Machine-learning estimates for known or invented materials (not first-principles results).

Calculations on PdH on BAs(001) with ML-r²SCAN yield an interface energy of 0.11 J/m². With ML-r²SCAN, we obtain for FeIrGe₂(1 0 1) [P2₁] a surface energy of 1.12 J/m2. With ML-HSE, we obtain for N incorporated on the O sublattice (NO) in SrO₂ [C2/c] (remark: further charges may be stable) a transition level above valence band (+1/0) of 1.44 eV. With ML-r²SCAN, we obtain for KSrTa₂O₆F [Immm] a static permittivity of 27.7. Calculations on a neutral missing O atom (VO) in BiIn₃(BO₃)₄ [R3̄c] (μ_O at the O-rich limit) with ML-r²SCAN yield a defect formation energy of 5.56 eV. Calculations on K₂Na₂Ga₂S₅ [Pna2₁] (at T = 300 K) with ML-r²SCAN+rVV10 yield an isotopically pure lattice thermal conductivity of 0.60 W/(m K). Calculations on a ZrRu₂ contact on Si(110), with Mg segregation with ML-r²SCAN yield an interface energy of -0.27 J/m². Calculations on Na3SbS4 [Cmc21] (at 300 K) with ML-r²SCAN yield an isotopically pure lattice thermal conductivity of 0.51 W/(m K). With ML-r²SCAN with HSE06 band edges, we obtain for a VSi₂ contact on 4H-SiC(0001̄) (remark: this method failed a lab check) an electron barrier of 1.56 eV. Calculations on CdZn₂Br₆ [Cmmm] with ML-HSE yield an electronic permittivity of 3.52. Calculations on a-Al₀.₆₆Lu₀.₁₇Mg₀.₁₂La₀.₀₅O₁.₄₄ with ML-r²SCAN+rVV10 (remark: a learned potential made the glass) yield a density of 4.57 g/cm³. Calculations on Rb₄Ca₃H₁₀ [I4/mmm] with ML-r²SCAN yield a predicted band gap of 3.73 eV.